{"formula": "MgNi3Zn2", "sg": "No. 123", "xc": "ML-r²SCAN", "colour CIELAB (L*)": 79.8}
{"formula": "LaRh4Al2In", "sg": "No. 123", "xc": "ML-r²SCAN", "colour CIELAB (L*)": 77.6}
{"formula": "Sn2Au15Hg2", "sg": "No. 166", "xc": "ML-r²SCAN", "colour CIELAB (L*)": 84.4}
{"formula": "Ta5Al4Fe4B6Rh6", "sg": "No. 139", "xc": "ML-r²SCAN", "colour CIELAB (L*)": 77.3}